Surrogate-model predictions for known or invented materials (not simulated directly)

Cs₂Ba₆Sr₂MgI₂Cl₁₈ [I4/mmm, tetragonal] | ML-r2SCAN+rVV10 | cell volume per atom 32 A^3/atom